Rb<sub>2</sub>Se<sub>3</sub>(110)/InAs(111)A interface by ML-r2SCAN+rVV10 with HSE06 band edges => valence offset (film less substrate) -0.70 eV
Sc(0001)/ML SnSe junction by ML-r2SCAN+rVV10 with HSE06 band edges (remark: this method failed a lab check) => electron barrier 0.74 eV